These calculated values have been blurred a little, so none is exact.

The valence offset (film less substrate) obtained with approximate r2SCAN+rVV10 with HSE06 band edges for R-3m BaSiF6(10-10) on Pm-3m Na3OCl(100) is about -4.6 eV.
Estimated shift of the electron barrier for Al for Si in the film (site 4, with 6 Ti, 2 Ge and 2 Si as neighbours) at a contact of amorphous Ti0.62(Si,Ge)0.38 on Si0.5Ge0.5, sample 4 (approximate r2SCAN (VASP, relaxed, k points: 4)): -0.09 eV.
As for the YNiBi(100)/orthorhombic BaTiO₃(100) heterojunction, the conduction offset (film less substrate) with approximate r2SCAN+rVV10 with HSE06 band edges comes out at 0.26 eV.
In the approximate hybrid DFT (HSE06) description of N on O's site next to a vacancy of Al in α-Al2O3 (R-3c) (remark: N_O–v_Al can rearrange into a lower defect; v_Al can rearrange into a lower defect), the binding energy (positive if they attract) (N_O(0) + v_Al(-1) → N_O–v_Al(-1)) is 2.55 eV.
The approximate DFT (r2SCAN) prediction for the energy relative to the main interface site (in place of Ge, in the second atomic layer of Ge) of bismuth occupying Ge or Si lattice sites at the interface of germanium on (001)-oriented silicon (1.69 × 10¹⁴ atoms per square centimeter) is 0.07 eV.
For tungsten diffusing interstitially in cubic SZn (F4̄3m, zinc-blende, charge state 0) (remark: The program warned of excitonic_instability at the lowest form or on the highest hop, so an electronic state may not be the lowest; At the highest saddle the closed shell isn't the lowest electronic state; If the spin changes on the way, to 4 unpaired electrons, the barrier in r2SCAN could be as low as 0.61 eV; If the spin changes on the way, to 4 unpaired electrons, the barrier in HSE06 could be as low as 0.64 eV; If the spin changes on the way, to 2 unpaired electrons, the barrier in r2SCAN in the smaller cell could be as low as 0.98 eV), the migration barrier (in all three dimensions) at the approximate hybrid DFT (HSE06) level of theory is 1.9 eV.
The approximate DFT (r2SCAN) data give the segregation energy (from the interior of In0.5Al0.5P) for Zn in place of Al, Ga or In at the interface of In0.5Al0.5P on In0.5Ga0.5P(001) (0.78×10¹⁴ per cm²) as -0.23 eV.
In the case of P-doped a-Ni₀.₅₀(Si,Ge)0.50/Si₀.₅Ge₀.₅ contact sample 4 (dopant on Si site 1, plane 2, coordination: 3 Ge + 1 Si), the shift of the electron barrier from approximate HSE06 (Ansatz, unrelaxed, k points: 2) is about -0.4 eV.
Note on a nitrogen–strontium defect pair (N_O–Sr_Hf) in monoclinic HfO₄Zr (Pc, atomically ordered alloy): binding energy (positive if they attract) (between neutral defects) with approximate hybrid DFT (HSE06) is 2.76 eV.
